These calculated values have been blurred a little, so none is exact.

Here the binding energy E$_b$ for C$_\text{N}$ (q = +1) + C$_\text{Si}$ (q = 0) ⇌ (C$_\text{N}$-C$_\text{Si}$) (q = +1) (positive if bound) for Si-site C paired with N-site C (C$_\text{Si}$–C$_\text{N}$) in β-trisilicon tetranitride is given by approximate DFT-r2SCAN as about 0.55 eV.
Next is C on O's site next to La on Al's site in alpha-Al2O3 (R-3c) (remark: C_O–La_Al(-2) has rearranged away from the named sites), where approximate DFT-HSE06 puts the binding energy E$_b$ for C$_\text{O}$ (q = -2) + La$_\text{Al}$ (q = 0) ⇌ (C$_\text{O}$-La$_\text{Al}$) (q = -2) (positive if bound) at 0.39 eV.
With exchange and correlation described by approximate DFT-HSE06, the binding energy E$_b$ for E$_F$ at the CBM (positive if bound) for Ge on Al's site next to Hf on Al's site in α-Al2O3 (R-3c) (remark: some electrons of Ge_Al–Hf_Al(-4) may be the host's own; Ge_Al–Hf_Al(-4) may not be converged; the host may rearrange around Ge_Al–Hf_Al(-4); some electrons of Ge_Al(-3) may be the host's own; some electrons of Hf_Al(-2) may be the host's own) is about 1.02 eV.
At the approximate DFT-HSE06 level, the binding energy E$_b$ for Cl$_\text{S}$ (q = +1) + Mo$_\text{W}$ (q = 0) ⇌ (Cl$_\text{S}$-Mo$_\text{W}$) (q = +1) (positive if bound) for W-site Mo paired with S-site Cl (Mo$_\text{W}$–Cl$_\text{S}$) in 2H-tungsten(IV) sulfide (#194) is 0.24 eV.
The approximate DFT-HSE06 result for the binding energy E$_b$ for Sr$_\text{Hf}$ (q = -2) + Ta$_\text{Hf}$ (q = +1) ⇌ (Sr$_\text{Hf}$-Ta$_\text{Hf}$) (q = -1) (positive if bound) of Hf-site Ta paired with Hf-site Sr (Ta$_\text{Hf}$–Sr$_\text{Hf}$) in ferroelectric orthorhombic hafnium dioxide is 0.3 eV.
In approximate DFT-r2SCAN, the binding energy E$_b$ for Ba$_\text{Hf}$ (q = -2) + C$_\text{O}$ (q = +4) ⇌ (Ba$_\text{Hf}$-C$_\text{O}$) (q = +2) (positive if bound) associated with O-site C paired with Hf-site Ba (C$_\text{O}$–Ba$_\text{Hf}$) in monoclinic hafnium dioxide (#14) is about 3.7 eV.
What does approximate DFT-HSE06 give for the binding energy E$_b$ for E$_F$ at the CBM (positive if bound) of Si-site vanadium paired with Si-site Ga in 4H-carborundum? -1.07 eV.
With approximate DFT-HSE06, the binding energy E$_b$ for C$_\text{N}$ (q = 0) + P$_\text{Si}$ (q = +1) ⇌ (C$_\text{N}$-P$_\text{Si}$) (q = +1) (positive if bound) for Si-site P paired with N-site C (P$_\text{Si}$–C$_\text{N}$) in sinoite (disilicon dinitride oxide) is 1.09 eV.
Estimated binding energy E$_b$ for E$_F$ at the VBM (positive if bound) for N-site S paired with Al-site Mg (S$_\text{N}$–Mg$_\text{Al}$) in wurtzite aluminium nitride (#186) (approximate DFT-HSE06): 0.31 eV.
For O-site N paired with Zn-site Li (N$_\text{O}$–Li$_\text{Zn}$) in wurtzite zinc monoxide (#186) (remark: the host may rearrange around Li_Zn–N_O(+2); Li_Zn probably holds its hole too weakly here; the host may rearrange around N_O(+3)), the approximate DFT-HSE06 binding energy E$_b$ for Li$_\text{Zn}$ (q = -1) + N$_\text{O}$ (q = +3) ⇌ (Li$_\text{Zn}$-N$_\text{O}$) (q = +2) (positive if bound) is 2.18 eV.
The short answer is that the approximate DFT-r2SCAN binding energy E$_b$ for Hf$_\text{Al}$ (q = +1) + Va$_\text{O}$ (q = 0) ⇌ (Hf$_\text{Al}$-Va$_\text{O}$) (q = +1) (positive if bound) for Hf on Al's site next to a vacancy of O in theta-Al2O3 (C2/m) is -0.19 eV.
The approximate DFT-HSE06 number for the binding energy E$_b$ for In$_\text{Ga}$ (q = 0) + Va$_\text{Ga}$ (q = -3) ⇌ (In$_\text{Ga}$-Va$_\text{Ga}$) (q = -3) (positive if bound) of a vacant Ga site paired with Ga-site In (Va$_\text{Ga}$–In$_\text{Ga}$) in cubic gallium monoarsenide (remark: In_Ga–v_Ga can rearrange into a lower defect; v_Ga can rearrange into a lower defect) is 0.31 eV.
When Ga-site Zn paired with Ga-site Fe (Zn$_\text{Ga}$–Fe$_\text{Ga}$) in beta-gallia (#12) is treated with approximate PBE0, the binding energy E$_b$ for Fe$_\text{Ga}$ (q = +1) + Zn$_\text{Ga}$ (q = +1) ⇌ (Fe$_\text{Ga}$-Zn$_\text{Ga}$) (q = +2) (positive if bound) is -0.42 eV.
For the binding energy E$_b$ for Va$_\text{O}$ (q = 0) + Va$_\text{Si}$ (q = -4) ⇌ (Va$_\text{O}$-Va$_\text{Si}$) (q = -4) (positive if bound) of a silicon–oxygen divacancy (Va$_\text{Si}$–Va$_\text{O}$) in low quartz (silicon(IV) oxide) (remark: v_O–v_Si(-4) may not be converged; v_Si(-4) may not be converged), approximate PBE0 yields 0.81 eV.
The approximate DFT-r2SCAN number for the binding energy E$_b$ for O$_\text{N}$ (q = +1) + Si$_\text{B}$ (q = -1) ⇌ (O$_\text{N}$-Si$_\text{B}$) (q = 0) (positive if bound) of B-site Si paired with N-site O (Si$_\text{B}$–O$_\text{N}$) in h-boron nitride is 2.29 eV.
